| compound | space group | system | functional | result |
|---|---|---|---|---|
| orthorhombic GaAgGeRu3 | C222, #21 | - | ML-DFT-r2SCAN | plasma frequency along the direction where it is lowest 2.75 eV |
| Zr15Al2Ga6As | P63mc | - | ML-DFT-r2SCAN | g(EF) 0.703 per eV per atom |
| tetragonal CaSrS2 | I41/amd, #141 | at 300 K | ML-DFT-r2SCAN | lattice thermal conductivity along the c axis 8.4 W m⁻¹ K⁻¹ |
| Sc6Ni5 | Immm | - | ML-DFT-r2SCAN | plasma frequency along the direction where it is lowest 3.31 eV |